Estimated by a model fitted to DFT

{"formula": "α-Al2O3", "case": "interstitial Ni immediately neighbouring W at a site normally held by Al", "xc": "ML-predicted HSE06", "remark": "shallow levels aren't counted", "transition level for +3/+2 relative to the VBM [eV]": 2.77}
{"formula": "bixbyite In2O3", "sg": "Ia-3", "case": "first-neighbour pair formed by P occupying one In site and Si occupying one O site", "xc": "ML-HSE06", "remark": "shallow levels aren't counted", "transition level above valence band (+4/+2) [eV]": 1.71}
{"formula": "wurtzite AlN", "case": "S on N's site next to interstitial C", "xc": "surrogate HSE06", "remark": "shallow levels aren't counted", "energy of the +1/0 transition above the valence band top [eV]": 2.86}
{"formula": "monoclinic HfO2", "sg": "P21/c", "case": "complex of substitutional Mn on the Hf site and F occupying one O site at nearest-neighbour separation", "xc": "surrogate HSE06", "remark": "shallow levels aren't counted", "0/-1 ionization level above the VBM [eV]": 2.48}
{"formula": "beta-Si3N4", "sg": "P63/m", "case": "Ge on Si's site next to P on N's site", "xc": "ML-predicted HSE06", "remark": "shallow levels aren't counted", "+3/+2 level relative to the VBM [eV]": 0.08}